Surrogate-model predictions

ML-predicted HSE06 gives the C_O-Cu_Hf pair in ferroelectric orthorhombic HfO2 a charge-conserving binding energy for C_O(+6) + Cu_Hf(-3) → C_O–Cu_Hf(+3) of 4.88 eV.

ML-predicted HSE06 predicts that the Si-on-C substitution immediately neighbouring one Bi atom in place of a host C atom in 4H-SiC has a binding energy for Bi_C(-1) + Si_C(0) → Bi_C–Si_C(-1) of 0.09 eV.

ML-predicted HSE06 predicts that a complex of Al substituting for Si and N substituting for O in α-quartz SiO2 in P3221 has a binding energy of the neutral pair of 1.55 eV.

ML-estimated HSE06 gives the F_O-P_O complex in rhombohedral perovskite LaAlO3 a binding energy (positive if they attract) (F_O(+1) + P_O(+3) → F_O–P_O(+4)) of -0.16 eV.